crystal	symmetry	method	predicted least direct gap [eV]
NaYCoCl₆	#5	ML-r2SCAN+U+rVV10	3.5